# Learned estimates of DFT results for possibly hypothetical materials (not simulated directly)

When YbIrGe in Pnma is calculated with ML-r2SCAN, the relative change in magnetic moment per unit volumetric strain, (dM/M)/(dV/V) is -0.09.